Machine-learning estimates for known or invented materials

Cs3Rb4V8Cl31 [P21/m, monoclinic] by ML-r2SCAN+U+rVV10 → vib. free energy (200 K) 0 meV per atom
LaAgNiGa2 [P4/nmm] by ML-r²SCAN → T_lum (film thickness 10 nm) 33 %
SrCu5Sb2 [Immm, orthorhombic] by ML-r²SCAN → imaginary part of the relative permittivity at 633 nm 11
Zn2TeSe [I-42d], Al on Zn's site, in the growth that favours it most by ML-r2SCAN+rVV10 with HSE06 band edges (remark: further charges may be stable) → formation energy in the 0 charge state with the Fermi level at the valence band maximum 1.3 eV